Estimates from a network trained on simulations for possibly hypothetical materials (not calculations).

## Ga₄SrO₇ [C2/c]
an ML model of an optimally tuned hybrid with spin-orbit coupling results
predicted band gap Eg: 5.74 eV

## Na2(OH)I [P21/m]
ML-HSE06 hybrid DFT results
predicted band gap Eg: 4.58 eV

## TlRbK₂Cl₄ [Pa3̄]
ML-HSEsol results
predicted band gap Eg: 4.96 eV

## LaHfTiGaAs2O12 [P21/c]
ML-HSE06 hybrid DFT results
predicted band gap Eg: 4.61 eV

## NbTi₂Sc₃N₆ [C2/m]
ML-HSE06 hybrid DFT results
predicted band gap Eg: 0.00 eV

## HfCaBaS₃O₁₃ [P3̄m1]
ML-HSE06 hybrid DFT results
predicted band gap Eg: 6.38 eV

## Be7P3ON9 [Pmm2]
ML-HSE06 hybrid DFT results
predicted band gap Eg: 4.94 eV

## Al₂MgSiO₆ [C2/m]
ML-HSE06 hybrid DFT results
predicted band gap Eg: 6.53 eV